C17H14N4S (P21), (100) surface
functional: ML-r²SCAN+rVV10
E_vac − E_VBM: 4.90 eV

amorphous Si49B27Ca24 oxide
functional: ML-r²SCAN+rVV10
remark: a learned potential made the glass
mass density (ρ): 2.45 g/cc

K2HgSiO4 (I-4)
functional: ML-r²SCAN
hole effective mass: 4.3 mₑ

amorphous HfPLaOx (Hf:P:La = 62:20:18)
functional: ML-r²SCAN+rVV10
remark: a learned potential made the glass
mass density (ρ): 7.26 g/cc

tetragonal SrTiN2 (001) on top of hexagonal MoS2 (0001)
functional: ML-r²SCAN+rVV10 with HSE06 band edges
valence band step from MoS2 to SrTiN2: 0.77 eV

K2HfO3 (Pnma), (101) surface
functional: ML-r²SCAN
E_vac − E_VBM: 3.56 eV

ML WSi2N4 on an In (101) electrode
functional: ML-r²SCAN+rVV10 with HSE06 band edges
remark: this method failed a lab check
φBn: 0.76 eV

cubic ZnSe2 (100) on top of tetragonal KrF2 (112)
functional: ML-r²SCAN+rVV10 with HSE06 band edges
valence band step from KrF2 to ZnSe2: 3.02 eV

cubic Al4ZnCdO8 (F-43m)
functional: ML-r²SCAN
G: 82 GPa

trigonal Hf15Sn6Te2Pd16 (P-31m), interstitial Hf (Hf_i) diffusion, path: the easiest
functional: ML-r²SCAN on a learned potential's paths
migration energy: 1.60 eV

ML WSSe (S side down) on a Ni (100) electrode
functional: ML-r²SCAN+rVV10
unrelaxed work of adhesion: 1.52 J/m^2

rhombohedral MgPC2O6 (R-3)
functional: ML-r²SCAN+U
hole effective mass: 6.0 mₑ

junction between AlxGa1−xSb (x = 0.375) and AlAs1−xSbx (x = 0.9375) on a (001) InP substrate
functional: ML-HSE06 + SOC
remark: this method failed a lab check
valence band step from AlAs0.0625Sb0.9375 to Al0.375Ga0.625Sb: 0.35 eV

interface between HfGe2 and Si (001), with Er segregation
functional: ML-r²SCAN
interfacial energy: 0.38 J/m^2

AlAs0.625Sb0.375/Al0.3125Ga0.6875Sb on GaSb(110)
functional: ML-HSE06 + SOC
remark: this method failed a lab check
valence band step from Al0.3125Ga0.6875Sb to AlAs0.625Sb0.375: -0.51 eV

tetragonal ZnSr2Sb2 (P42/mcm)
functional: ML-r²SCAN+rVV10
predicted energy gap: 0.13 eV